Machine-learning estimates for possibly hypothetical materials

Task: estimate the ML-r2SCAN+rVV10 and r2SCAN result for Ti2TlGaP5O19 [P21/c].
Answer: strongest infrared line 986 cm-1

Task: estimate the ML-r2SCAN+U and HSE06 result for SmTiO$_2$N [Pc].
Answer: strongest infrared line 252 cm-1

Q: What does ML-r2SCAN meta-GGA give for CaZn2Si6O15 [C2221]?
A: The strongest infrared line is 1006 cm-1.

Task: estimate the ML-r2SCAN and HSE06 result for MnFeS$_2$ [I$\bar{4}$2d].
Answer: strongest infrared line 284 cm-1

Task: estimate the ML-r2SCAN+rVV10 and r2SCAN result for ZnCd$_2$Te$_2$Se [Cmc2$_1$].
Answer: strongest infrared line 176 cm-1

Task: estimate the ML-r2SCAN+rVV10 and r2SCAN result for Sm2C6S13 [Pm].
Answer: strongest infrared line 1262 cm-1

Q: What does ML-r2SCAN meta-GGA give for Zn$_3$InAlO$_6$ [R3m]?
A: The strongest infrared line is 401 cm-1.

Task: estimate the ML-r2SCAN meta-GGA result for Mg4Zn3F14 [P-62m].
Answer: strongest infrared line 405 cm-1

Q: What does ML-r2SCAN meta-GGA give for Ba2Ca2HfZrPd2O12 [P-1]?
A: The strongest infrared line is 499 cm-1.

Q: What does ML-r2SCAN meta-GGA give for Ca$_3$WN$_4$ [Pmn2$_1$]?
A: The strongest infrared line is 694 cm-1.

Q: What does ML-r2SCAN meta-GGA give for Ag$_6$Mo$_2$O$_7$BrF$_3$ [P3m1]?
A: The strongest infrared line is 780 cm-1.

Q: What does ML-r2SCAN meta-GGA give for ordered CuAlSe$_{0.5}$Te$_{1.5}$ [C2]?
A: The strongest infrared line is 324 cm-1.

Task: estimate the ML-r2SCAN+rVV10 and r2SCAN result for CsFeS$_3$ [P2$_1$/c].
Answer: strongest infrared line 341 cm-1

Q: What does ML-r2SCAN meta-GGA give for Sr$_4$SnSe$_2$S$_3$ [Imm2]?
A: The strongest infrared line is 160 cm-1.

Q: What does ML-r2SCAN+U and HSE06 give for MnNbSbO$_6$ [Pm]?
A: The strongest infrared line is 483 cm-1.

Q: What does ML-r2SCAN meta-GGA give for Tl$_2$NpO$_4$ [I4/mmm]?
A: The strongest infrared line is 440 cm-1.

Task: estimate the ML-PBEsol+U result for ScMn3Np4O12 [Pm].
Answer: strongest infrared line 322 cm-1

Task: estimate the ML-r2SCAN meta-GGA result for lithium telluride (Li$_2$Te) [Fm$\bar{3}$m].
Answer: strongest infrared line 255 cm-1

Q: What does ML-r2SCAN meta-GGA give for Mg$_6$Se$_5$S [C2/m]?
A: The strongest infrared line is 193 cm-1.

Task: estimate the ML-PBEsol+U result for ScV$_2$O$_4$ [P3$_1$21].
Answer: strongest infrared line 450 cm-1

Q: What does ML-r2SCAN+rVV10 and r2SCAN give for Ag2InAlSe4 [I-4]?
A: The strongest infrared line is 353 cm-1.

Q: What does ML-r2SCAN meta-GGA give for Mg6PdO8 [Fm-3m]?
A: The strongest infrared line is 460 cm-1.

Task: estimate the ML-r2SCAN meta-GGA result for platinum pyrophosphate (PtP$_2$O$_7$) [P2$_1$/c].
Answer: strongest infrared line 1000 cm-1

Task: estimate the ML-r2SCAN meta-GGA result for Zn$_3$InFeO$_6$ [R3m].
Answer: strongest infrared line 335 cm-1